Machine-learning estimates, not calculations

monoclinic HfO2 (P21/c), beryllium atom at an interstitial site next to an extra, interstitial hydrogen atom; ML-estimated HSE06; association energy for Be_i(+2) + H_i(-1) → Be_i–H_i(+1) 1.48 eV
alpha-Al2O3 (R-3c), 1NN complex of one Cl atom in place of a host O atom with a single Be atom replacing Al; surrogate HSE06; charge-conserving binding energy for Be_Al(+2) + Cl_O(+1) → Be_Al–Cl_O(+3) 0.83 eV
ZnTe (F-43m), vacancy of Zn next to interstitial Fe; ML-estimated HSE06; binding energy with the Fermi level at mid-gap 0.84 eV
4H-SiC (P63mc), 1NN complex of Bi substituting for C with B occupying one C site; ML-HSE06; complex binding energy with E_F at the valence band's top 0.99 eV